Machine-learning estimates, not calculations

R3̄m B₆As(0001)/I4₁/amd TiO₂(101) junction | ML-r²SCAN+rVV10 | interface separation energy: 2.29 J m-2
P3̄m1 ZrTe₂(0001)/I4₁md TaAs(103) junction | ML-r²SCAN+rVV10 | interface separation energy: 0.42 J m-2